Neither calculated nor measured, every value below is a machine-learned model's estimate of what the named method would find. Some random noise has been added.

Checked the surrogate HSE06 neutral-pair binding energy for Ga on a host lattice site next to one S atom in an interstitial position in Ge (Fd-3m) and got 0.45 eV.
The surrogate HSE06 result for the pair binding strength (energy by which the neutral pair lies below its separate neutral constituents) of Ta at an interstitial site next to the W-on-Si substitution in SiGe, ordered as zinc blende (the real alloy is random) is 1.9 eV.
The predicted binding energy (separated minus paired, all defects neutral) for a complex of Zn substituting for Ge and substitutional Br on the Si site at nearest-neighbour separation in SiGe, ordered as zinc blende (the real alloy is random), using surrogate HSE06, is 2.3 eV.
Surrogate HSE06 binding energy (separated minus paired, all defects neutral) for substitutional C on the As site paired with C occupying one B site at nearest-neighbour distance in zinc-blende BAs: 1.4 eV.
In this work, the best-site segregation energy (interface minus semiconductor interior) for a single Pd interstitial placed at the amorphous Ga2O3-on-Ge(001) interface (remark: an idealized interface; a learned potential made the glass) at the surrogate r2SCAN level is 0.2 eV.
We consider Pt(111)/ZrO2(001) (baddeleyite structure) with N impurities at 8.4e14 cm⁻² between film and substrate (remark: not checked against measurements), for which the surrogate r2SCAN relaxed separation energy per unit area is 0.3 J/m2.
The surrogate r2SCAN number for the relaxed work of separation of Au(001) on caesium chloride-type RuSi(110) with S at a dose of 9.8e14 cm^-2 where the two meet (remark: not checked against measurements) is 0.34 J/m².
According to surrogate HSE06, the pair dissociation energy (energy needed to split the neutral pair into isolated neutral defects) for Pd substituting for Si and interstitial Au on neighbouring sites in SiGe equals about 1.83 eV.
For a single vanadium interstitial adjacent to interstitial Ru in fluorite CeO2, the neutral binding energy (referenced to the two isolated neutral defects, positive if pairing is favoured) at the surrogate HSE06 level of theory is about 1.00 eV.
Surrogate r2SCAN+rVV10 predicts the relaxed separation work (lower of the values for leaving the impurity on the film or on the substrate) for the Nb(110)-on-LiF(110) (rock salt structure) interface carrying C at 7.5 atoms per nm² (remark: this method failed a lab check: a work of adhesion's change between two substrates) to be 0.9 J/m².
The surrogate HSE06 value of the pair binding strength (energy by which the neutral pair lies below its separate neutral constituents) for one C atom in place of a host Se atom immediately neighbouring one Zn atom in an interstitial position in bulk 2H-WSe2 is 2.6 eV.
Question: For one Sb atom in place of a host N atom and one S atom in place of a host N atom side by side in bulk hexagonal BN, what is the binding energy (neutral pair relative to its separate neutral parts, positive if bound) in surrogate HSE06? Answer: 0.73 eV.
